Calculated results with some random noise added

monoclinic hafnium dioxide (P21/c), hafnium-site tungsten adjacent to oxygen-site carbon (WHf–CO) | approximate HSE06 (remark: C_O–W_Hf can rearrange into a lower defect) | transition level (2+/0) above Ev: 1.95 eV
alpha-aluminium oxide, vacant oxygen site adjacent to oxygen-site nitrogen (VO–NO) | approximate HSE06 (remark: at or just beyond a band edge in HSE06) | transition level (-/3-) above Ev: 7.94 eV
C (Fd-3m), P on C's site next to interstitial H | approximate HSE06 | donor level (+/0) above Ev: 1.51 eV
α-quartz silicon dioxide, silicon-site gallium adjacent to silicon-site gallium (GaSi–GaSi) | approximate HSE06 | double acceptor level (-/2-) above Ev: 3.27 eV
HfZrO4 (Pc), Sc on Hf's site next to Ti on Hf's site, an ordered alloy | approximate HSE06 (remark: the host may rearrange around Sc_Hf–Ti_Hf(+1)) | donor level (+/0) above Ev: 1.16 eV
zircon-type hafnium orthosilicate, hafnium-site titanium adjacent to silicon-site aluminum (TiHf–AlSi) | approximate HSE06 | acceptor level (0/-) above Ev: 0.89 eV
beta-trisilicon tetranitride (P63/m), silicon-site magnesium adjacent to silicon-site hafnium (MgSi–HfSi) | approximate HSE06 | double acceptor level (-/2-) above Ev: 1.17 eV
monoclinic gallia, gallium-site zinc adjacent to gallium-site titanium (ZnGa–TiGa) | approximate HSE06 | donor level (+/0) above Ev: 0.53 eV
monoclinic zirconium oxide, vacant oxygen site adjacent to zirconium-site hafnium (VO–HfZr) | approximate HSE06 | acceptor level (0/-) above Ev: 4.56 eV
4H-carborundum, carbon-site sulfur adjacent to silicon-site phosphorus (SC–PSi) | approximate HSE06 | triple donor level (3+/2+) above Ev: 1.65 eV
alpha-quartz germanium oxide, germanium-site yttrium adjacent to germanium-site hafnium (YGe–HfGe) | approximate HSE06 (remark: Hf_Ge–Y_Ge(0) is lower with its parts further apart; the host may rearrange around Hf_Ge–Y_Ge(+1); a lower state of Hf_Ge–Y_Ge(+1) may be missing) | donor level (+/0) above Ev: 1.35 eV
zinc-blende gallium(III) antimonide (F-43m), vacant gallium site adjacent to antimony-site tellurium (VGa–TeSb) | approximate HSE06 | acceptor level (0/-) above Ev: 0.46 eV
2H-aluminium nitride, aluminum-site zirconium adjacent to aluminum-site zirconium (ZrAl–ZrAl) | approximate HSE06 | acceptor level (0/-) above Ev: 4.68 eV
2H-MoS2 (P63/mmc), Re on Mo's site next to a vacancy of Mo | approximate HSE06 (remark: Re_Mo–v_Mo(-3) may not be converged; at or just beyond a band edge in HSE06) | triple acceptor level (2-/3-) above Ev: 1.12 eV
hexagonal La2O3 (P-3m1), La vacancy | approximate HSE06 (remark: the host may rearrange around v_La(0); the host may rearrange around v_La(-1)) | acceptor level (0/-) above Ev: 1.66 eV
diamond cubic elemental silicon, nickel interstitial adjacent to a substitutional arsenic impurity (Ni_i–As_Si) | approximate HSE06 (remark: As_Si–Ni_i(0) is lower with its parts further apart) | donor level (+/0) above Ev: 0.9 eV